Surrogate-model predictions

{"compound": "SiC", "system": "+1 state of interstitial Lu atoms, 4H", "method": "estimated HSE06", "energy barrier for diffusion (excluding formation) [eV]": 2.31}